ML-DFT-r2SCAN predicts that La10NiPtSc8 (space group #13) has a reflectance at 633 nm of 62.0 %.